These calculated values have been blurred a little, so none is exact

According to approximate HSE06, Al at a Hf site paired with Y in place of one Hf atom in monoclinic HfO2 has a binding energy for Al_Hf(-1) + Y_Hf(-1) → Al_Hf–Y_Hf(-2) of -0.52 eV. According to approximate HSE06, Ge in place of one Al atom in wurtzite AlN in P63mc has a E_C − ε(+1/-1) of 0.83 eV. According to approximate HSE06, the nearest-neighbour configuration of the Al-on-Ga substitution and C at a site normally held by O in β-Ga2O3 (remark: Al_Ga–C_O(+2) has rearranged away from the named sites; the host may rearrange around Al_Ga–C_O(+2); the host may rearrange around C_O(+2)) has an energy released by the reaction Al_Ga(0) + C_O(+2) → Al_Ga–C_O(+2) of -0.18 eV. At the approximate HSE06 level, Be in place of one B atom beside Al substituting for B in h-BN shows a transition level above valence band (0/-1) of 1.42 eV. According to approximate HSE06, the Ni_i defect and S substituting for Si side by side in silicon has a +2/+1 level, VBM-referenced of 0.32 eV. At the approximate HSE06 level, the C_Al-C_Al complex in alpha-Al2O3 (remark: the host may rearrange around C_Al–C_Al(0); C_Al–C_Al(0) may not be converged) shows a binding energy for all-neutral constituents of 6.02 eV. At the approximate HSE06 level, a complex of a Ge atom occupying a Si site and Mg in place of one Si atom in α-quartz SiO2 shows a binding energy (positive if they attract) (Ge_Si(0) + Mg_Si(-1) → Ge_Si–Mg_Si(-1)) of -0.27 eV. At the approximate HSE06 level, a Ge atom occupying a Ga site next to a Si_Ga substitution in wurtzite GaN shows a binding energy evaluated at the valence band's top of -0.22 eV.